Estimated by a model fitted to DFT

ML-predicted r2SCAN+rVV10 gives the trigonal silver subfluoride (01$\bar{1}$1)/cubic iridium(111) interface a work of separation of 2.24 J/m².
ML-predicted r2SCAN+rVV10 predicts that Pm-3m Ni3Si(111) on F-43m InP(100) (remark: this method failed a lab check: work of separation) has a work of separation of 2.63 J/m².
ML-predicted r2SCAN+rVV10 predicts that I4/mmm Pa(110) on 6H SiC(0001)A (remark: this method failed a lab check: work of separation) has a work of separation of 5 J/m².
ML-predicted r2SCAN+rVV10 predicts that the monoclinic tantalum triselenide (10$\bar{1}$)/orthorhombic Ag$_3$Sn(100) interface has a work of separation of 0.49 J/m².
ML-predicted r2SCAN+rVV10 predicts that the hexagonal zirconium diboride (0001)/tetragonal yttrium tetraboride (100) interface has a work of separation of 3.21 J/m².
ML-predicted r2SCAN+rVV10 predicts that Sr(001) on Al2O3(100) (β-gallia structure) (remark: this method failed a lab check: a work of adhesion's change between two substrates) has a work of separation of 0.42 J/m².
ML-predicted r2SCAN+rVV10 gives the cubic SrHg(100)/cubic ThRh$_3$(110) interface a work of separation of 2.98 J/m².
ML-predicted r2SCAN+rVV10 gives the hexagonal thulium(0001)/cubic zinc telluride (100) interface (remark: this method failed a lab check: work of separation) a work of separation of 2.02 J/m².
ML-predicted r2SCAN+rVV10 predicts that Pmc21 ScAlN2(100) [wurtzite (11-20)] on R-3m Ba3As2O8(0001) has a work of separation of 0.91 J/m².
ML-predicted r2SCAN+rVV10 predicts that Fm-3m Cu(111) on P63/mmc Zr(10-11) has a work of separation of 3.61 J/m².
ML-predicted r2SCAN+rVV10 gives the orthorhombic scandium monosilicide (001)/orthorhombic palladium monosilicide (101) interface a work of separation of 2.27 J/m².
ML-predicted r2SCAN+rVV10 predicts that the tetragonal CdZnTe$_2$(100) [zincblende (110)]/rhombohedral Ca$_2$PI(10$\bar{1}$4) interface has a work of separation of 0.59 J/m².
ML-predicted r2SCAN+rVV10 gives the cubic NbRh$_3$(111)/trigonal titanium diselenide (0001) interface a work of separation of 1.84 J/m².
ML-predicted r2SCAN+rVV10 predicts that the monoclinic zirconium tritelluride (10$\bar{1}$)/tetragonal CaGeN$_2$(001) interface (remark: this method failed a lab check: work of separation) has a work of separation of 1.18 J/m².
ML-predicted r2SCAN+rVV10 predicts that the tetragonal indium(101)/tetragonal copper indium sulfide (101) interface (remark: this method failed a lab check: work of separation) has a work of separation of 0.83 J/m².
ML-predicted r2SCAN+rVV10 gives the tetragonal tungsten disilicide (110)/cubic ZrRu(100) interface a work of separation of 4.81 J/m².
ML-predicted r2SCAN+rVV10 predicts that Pa-3 PdAs2(100) on P63cm YInO3(10-10) (remark: this method failed a lab check: work of separation) has a work of separation of 0.96 J/m².
ML-predicted r2SCAN+rVV10 gives the tetragonal dimolybdenum boride (101)/cubic TiRe(110) interface a work of separation of 5.64 J/m².
ML-predicted r2SCAN+rVV10 predicts that the orthorhombic tungsten ditelluride (001)/cubic Ni$_3$Ge(110) interface has a work of separation of 1.67 J/m².
ML-predicted r2SCAN+rVV10 predicts that the orthorhombic CaAg(010)/hexagonal Sc$_5$Ge$_3$(0001) interface has a work of separation of 1.47 J/m².
ML-predicted r2SCAN+rVV10 gives the cubic TbZn(100)/cubic iron rhodium (111) interface a work of separation of 3.89 J/m².
ML-predicted r2SCAN+rVV10 gives Fm-3m TiN(100) on P6/mmm TaB2(0001) a work of separation of 2.84 J/m².
ML-predicted r2SCAN+rVV10 predicts that the hexagonal cobalt(0001)/cubic carbon(111) interface (remark: this method failed a lab check: work of separation) has a work of separation of 5.49 J/m².
ML-predicted r2SCAN+rVV10 gives the trigonal ditantalum nitride (10$\bar{1}$0)/hexagonal yttrium disilicide (10$\bar{1}$0) interface a work of separation of 3.02 J/m².
ML-predicted r2SCAN+rVV10 gives the cubic cesium(110)/hexagonal magnesium(10$\bar{1}$0) interface a work of separation of 0.55 J/m².
ML-predicted r2SCAN+rVV10 gives iridium(111) on top of yttrium tantalate ($\bar{1}$11) (M′-fergusonite type) (remark: this method failed a lab check: a work of adhesion's change between two substrates) a work of separation of 1.28 J/m².
ML-predicted r2SCAN+rVV10 gives the hexagonal vanadium aluminum carbide (10$\bar{1}$0)/trigonal BaMg$_2$As$_2$(0001) interface (remark: this method failed a lab check: work of separation) a work of separation of 0.91 J/m².
ML-predicted r2SCAN+rVV10 gives the rhombohedral SrSn$_2$As$_2$(0001)/orthorhombic chromium sulfide bromide (001) interface (remark: this method failed a lab check: work of separation) a work of separation of 0.29 J/m².
ML-predicted r2SCAN+rVV10 gives the orthorhombic Cu$_2$MgSiS$_4$(110)/cubic scandium nitride (100) interface a work of separation of 0.61 J/m².
ML-predicted r2SCAN+rVV10 gives the cubic Co$_2$MnGe(100)/hexagonal PtSb(10$\bar{1}$0) interface a work of separation of 2.7 J/m².
ML-predicted r2SCAN+rVV10 predicts that the cubic NbIr$_3$(100)/hexagonal tantalum disulfide (0001) interface has a work of separation of 2.89 J/m².
ML-predicted r2SCAN+rVV10 gives Fm-3m PrH2(110) on I4/mmm HfH2(112) a work of separation of 1.6 J/m².